Surrogate-model predictions for real and hypothetical materials (not first-principles results).

| compound | space group | case | theory | remark | result |
|---|---|---|---|---|---|
| amorphous arsenic-tellurium-selenium (48 at.% As, 39 at.% Te and 13 at.% Se) | - | - | ML-r2SCAN with HSE06's shift | a learned potential made the glass; this method failed a lab check | predicted optical band gap Eg from the Tauc plot 0.81 eV |
| F2Al17 | R-3m | - | ML-r2SCAN | without LO-TO splitting | highest Γ-point phonon frequency 436 cm^-1 |
| AgGaSnSiP4 | I-4 | P vacancy | ML-HSE06 | further charges may be stable | (0/−1) defect level above the top of the valence band 0.86 eV |
| CdZn3Se4 | P-4m2 | Sc on Cd's site | ML-HSE06 | further charges may be stable | (+1/0) defect level above the top of the valence band 2.07 eV |
| (131) Ba3Ta2B2N13 surface | Cmm2 | - | ML-r2SCAN | - | surface formation energy 0.65 J m-2 |
| Ni3SnGe | P-6m2 | (10-10) surface | ML-PBEsol | - | surface formation energy 1.58 J m-2 |
| Cu(001) on TiO2(110) (rutile structure) | - | - | ML-r2SCAN+rVV10 with HSE06 band edges | - | n-type Schottky barrier 0.46 eV |
| (130) Ca2CdAs2 surface | Cmc2_1 | - | ML-r2SCAN | - | surface formation energy 0.73 J m-2 |
| K3MnN3 | C2/m | - | ML-r2SCAN | - | modulus of elasticity in shear 18.6 GPa |
| Ti4Ir5Ga | P4/mmm | - | ML-r2SCAN | - | modulus of elasticity in shear 98 GPa |
| boron arsenate | P3_121 | Ge-on-B substitution | ML-r2SCAN with HSE06 band edges | further charges may be stable | (0/−1) defect level above the top of the valence band 4.31 eV |
| AcWN3 | R3c | - | ML-r2SCAN | without LO-TO splitting | highest Γ-point phonon frequency 972 cm^-1 |
| amorphous antimony-tellurium-selenium (23 at.% Sb, 18 at.% Te and 59 at.% Se) | - | - | ML-HSE06 | a learned potential made the glass | predicted Eg excluding tail states 1.39 eV |
| In0.3125Al0.625Ga0.0625As0.0625P0.9375–AlxGa1−xSb (x = 0.1875) heterointerface on a (110) Ge substrate | - | - | ML-HSE06+SOC | this method failed a lab check | valence band step from Al0.1875Ga0.8125Sb to In0.3125Al0.625Ga0.0625As0.0625P0.9375 -1.83 eV |
| InxAl1−xAs (x = 0.75)–Al0.25Ga0.75As0.1875Sb0.8125 heterointerface on a (001) GaSb substrate | - | - | ML-HSE06+SOC | this method failed a lab check | valence band step from Al0.25Ga0.75As0.1875Sb0.8125 to In0.75Al0.25As -0.48 eV |
| Rb2Cu2TiTe4 | P4_2/mcm | at 300 K | ML-r2SCAN | - | isotopically pure κph 1.13 W/(m·K) |
| Y7RhV8O32 | I-4 | - | ML-r2SCAN | - | incompressibility 146 GPa |
| Al4V5B6S20 | P6_3/mmc | - | ML-HSE06 | - | predicted energy gap 1.75 eV |
| CaPtSn3 | I4mm | - | ML-r2SCAN | - | incompressibility 69 GPa |
| PdSn3/diamond(100) | - | - | ML-r2SCAN | - | γ_int 4.21 J m-2 |
| Cr | Im-3m | dilute Pt solute | ML-r2SCAN | - | impurity solution energy relative to its pure element -0.20 eV |
| EuBiAlO4 | I4mm | - | ML-r2SCAN | - | modulus of elasticity in shear 71 GPa |
| Na3Sc2TlSe6 | C2/m | Sc-on-Na antisite, in the growth that favours it most | ML-r2SCAN+rVV10 with HSE06 band edges | further charges may be stable | formation energy with the Fermi level at midgap 0.16 eV |
| TcAs | P2_13 | Tc vacancy | ML-r2SCAN+rVV10 with HSE06 band edges | further charges may be stable | (+1/0) defect level above the top of the valence band 0.30 eV |